Approximate values from a learned model for known or invented materials (not first-principles results)

We ran ML-hybrid DFT (HSE06) on PbKAs [Cccm] and found that its ε<sub>∞</sub> is 10.
We ran ML-hybrid DFT (HSE06) on NbH4In(HPO3)2 [I4/mmm] and found that its ε<sub>∞</sub> is 2.9.
We ran ML-hybrid DFT (HSE06) on silver bismuth tungstate [I-4] and found that its ε<sub>∞</sub> is 4.7.
When tantalum oxide phosphate [P4/n] is calculated with ML-DFT (r2SCAN), the ε<sub>∞</sub> is 3.7.